# Estimates from a network trained on simulations for materials that may not exist (not first-principles results)

AgAlSe<sub>2</sub>(101)/BaSnO<sub>3</sub>(110) interface, lattice match 2 / ML-r2SCAN+rVV10 with HSE06 band edges / hole barrier from AgAlSe<sub>2</sub> into BaSnO<sub>3</sub>: 2.27 eV
Fd-3m Ge(110) on P4/nmm LaOF(100) / ML-r2SCAN+rVV10 with HSE06 band edges / hole barrier from Ge into LaOF: 3.92 eV